At the ML model of a dielectric-dependent hybrid with spin–orbit coupling level, the β-Ga1.5In0.5O3/β-Al0.5In0.25Ga1.25O3 heterojunction grown on β-AlGaO3(−201) (remark: this method failed a lab check) shows a VBM of β-In0.5Ga1.5O3 relative to β-Al0.5In0.25Ga1.25O3 of 0.2 eV.